A fitted model's guesses for known or invented materials (not first-principles results):

amorphous Ge25Sb9Se66 | ML-HSE06 (remark: a learned potential made the glass) | predicted gap without tail states 2.26 eV
amorphous As59Al25Y16 oxynitride with 28% N | ML-HSE06 (remark: a learned potential made the glass) | predicted gap with tail states 3.73 eV
S<sub>0.7</sub>Ge<sub>0.16</sub>Si<sub>0.14</sub> glass | ML-HSE06 (remark: a learned potential made the glass) | predicted gap without tail states 3.28 eV
Te<sub>0.57</sub>Ge<sub>0.25</sub>As<sub>0.18</sub> glass | ML-r2SCAN+D3 (remark: a learned potential made the glass) | predicted gap without tail states 0.98 eV
As<sub>0.36</sub>Se<sub>0.3</sub>Sb<sub>0.21</sub>Te<sub>0.13</sub> glass | ML-HSE06 (remark: a learned potential made the glass) | predicted gap without tail states 1.64 eV
amorphous Si79Ta17Y4 oxynitride with 39% N | ML-r²SCAN (remark: a learned potential made the glass) | predicted gap with tail states 2.43 eV
aluminum silicon yttrium tantalum oxynitride glass (Si/(Al+Si+Y+Ta) = 0.22, Y/(Al+Si+Y+Ta) = 0.18, Ta/(Al+Si+Y+Ta) = 0.06, N/(N+O) = 0.2) | ML-HSE06 (remark: a learned potential made the glass) | predicted gap with tail states 4.37 eV
aluminum silicon scandium oxynitride glass (Si/(Al+Si+Sc) = 0.31, Sc/(Al+Si+Sc) = 0.13, N/(N+O) = 0.37) | ML-r²SCAN (remark: a learned potential made the glass) | predicted gap with tail states 3.09 eV
scandium silicon oxynitride glass (Si/(Sc+Si) = 0.34, N/(N+O) = 0.19) | ML-r²SCAN (remark: a learned potential made the glass) | predicted gap with tail states 3.33 eV
Te<sub>0.39</sub>Ge<sub>0.38</sub>Sb<sub>0.23</sub> glass | ML-r2SCAN+D3 (remark: a learned potential made the glass) | predicted gap without tail states 0.96 eV
amorphous Te25Si26Se43S6 | ML-r2SCAN+D3 (remark: a learned potential made the glass) | predicted gap without tail states 1.75 eV
Si<sub>0.95</sub>Y<sub>0.05</sub>O<sub>1.98</sub> glass | ML-r²SCAN (remark: a learned potential made the glass) | predicted gap with tail states 5.18 eV
Se<sub>0.54</sub>As<sub>0.4</sub>Ge<sub>0.06</sub> glass | ML-r2SCAN+D3 (remark: a learned potential made the glass) | predicted gap without tail states 1.70 eV
amorphous As7Si4Se39Te50 | ML-HSE06 (remark: a learned potential made the glass) | predicted gap without tail states 1.47 eV
melt-quenched amorphous 39La2O3–35Sc2O3–26Y2O3 (mol%) | ML-HSE06 (remark: a learned potential made the glass) | predicted gap with tail states 4.88 eV
Te<sub>0.61</sub>Ge<sub>0.2</sub>Se<sub>0.12</sub>Si<sub>0.07</sub> glass | ML-HSE06 (remark: a learned potential made the glass) | predicted gap without tail states 1.43 eV
Se<sub>0.67</sub>Sn<sub>0.26</sub>Ga<sub>0.07</sub> glass | ML-r2SCAN+D3 (remark: a learned potential made the glass) | predicted gap without tail states 1.21 eV
amorphous Sb54Te46 | ML-r2SCAN+D3 (remark: a learned potential made the glass) | predicted gap without tail states 0.90 eV
amorphous Al54As36La10 oxide | ML-HSE06 (remark: a learned potential made the glass) | predicted gap with tail states 5.03 eV
amorphous As16Sc29Ga14S41 | ML-HSE06 (remark: a learned potential made the glass) | predicted gap without tail states 2.69 eV
amorphous Ge23Sb5S72 | ML-r2SCAN+D3 (remark: a learned potential made the glass) | predicted gap without tail states 2.34 eV
Si<sub>0.88</sub>Mg<sub>0.12</sub>O<sub>1.88</sub> glass | ML-r²SCAN (remark: a learned potential made the glass) | predicted gap with tail states 4.74 eV
aluminum germanium titanium oxynitride glass (Ge/(Al+Ge+Ti) = 0.44, Ti/(Al+Ge+Ti) = 0.07, N/(N+O) = 0.28) | ML-HSE06 (remark: a learned potential made the glass) | predicted gap with tail states 3.64 eV
S<sub>0.54</sub>Sb<sub>0.2</sub>Te<sub>0.2</sub>Si<sub>0.06</sub> glass | ML-r2SCAN+D3 (remark: a learned potential made the glass) | predicted gap without tail states 1.32 eV
amorphous S37Te63 | ML-r2SCAN+D3 (remark: a learned potential made the glass) | predicted gap without tail states 0.95 eV
amorphous Mg87Al13 oxynitride with 29% N | ML-r²SCAN (remark: a learned potential made the glass) | predicted gap with tail states 2.22 eV
Ga<sub>0.54</sub>Sc<sub>0.46</sub>O<sub>1.5</sub> glass | ML-HSE06 (remark: a learned potential made the glass) | predicted gap with tail states 4.62 eV
yttrium silicon tantalum oxynitride glass (Si/(Y+Si+Ta) = 0.43, Ta/(Y+Si+Ta) = 0.09, N/(N+O) = 0.34) | ML-HSE06 (remark: a learned potential made the glass) | predicted gap with tail states 4.05 eV
silicon aluminum scandium magnesium oxynitride glass (Al/(Si+Al+Sc+Mg) = 0.27, Sc/(Si+Al+Sc+Mg) = 0.22, Mg/(Si+Al+Sc+Mg) = 0.09, N/(N+O) = 0.13) | ML-r²SCAN (remark: a learned potential made the glass) | predicted gap with tail states 3.52 eV
Te<sub>0.58</sub>Ge<sub>0.42</sub> glass | ML-r2SCAN+D3 (remark: a learned potential made the glass) | predicted gap without tail states 0.91 eV
amorphous Al68Si32 oxynitride with 29% N | ML-HSE06 (remark: a learned potential made the glass) | predicted gap with tail states 4.28 eV
amorphous Al36Sc34Ta26Si4 oxide | ML-r²SCAN (remark: a learned potential made the glass) | predicted gap with tail states 3.95 eV